Machine-learning estimates, not calculations

With surrogate HSE06, we obtain for the (Zn(Zr) + v(Zr)) complex in monoclinic zirconium(IV) oxide a binding energy (positive if they attract) (Fermi level at mid-gap) of -0.98 eV.
With surrogate HSE06, we obtain for the (Cr(i) + Cr(i)) complex in diamond (carbon) (remark: shallow levels aren't counted) a transition level above valence band (+4/+3) of 0.06 eV.
With estimated HSE06, we obtain for the (C(Si) + Cl(i)) complex in 3C-carborundum [F-43m, #216] (remark: shallow levels aren't counted) a transition level above valence band (+1/0) of 2.13 eV.
With ML-predicted HSE06, we obtain for the (Li(Ga) + Ga(i)) complex in beta-gallium sesquioxide a binding energy (positive if they attract) (Li_Ga(0) + Ga_i(+3) → Li_Ga–Ga_i(+3)) of 2.19 eV.
With surrogate HSE06, we obtain for the (Ge(Ga) + Cl(i)) complex in zinc-blende gallium monoarsenide a binding energy (positive if they attract) (Ge_Ga(+1) + Cl_i(-1) → Ge_Ga–Cl_i(0)) of 0.5 eV.
With ML-predicted HSE06, we obtain for Y on Hf's site next to a vacancy of Zr in HfZrO4 [Pc] (an ordered alloy) a binding energy (positive if they attract) (Y_Hf(-1) + v_Zr(0) → Y_Hf–v_Zr(-1)) of 0.49 eV.
Calculations on the (F(As) + P(Al)) complex in zinc-blende aluminium arsenide [F-43m, #216] with ML-estimated HSE06 (remark: shallow levels aren't counted) yield a transition level above valence band (-1/-2) of 2.04 eV.
Calculations on the (Ca(Ce) + P(O)) complex in ceria (ceric oxide) [Fm-3m, #225] with ML-predicted HSE06 yield a binding energy (positive if they attract) (Ca_Ce(-2) + P_O(+1) → Ca_Ce–P_O(-1)) of 0.97 eV.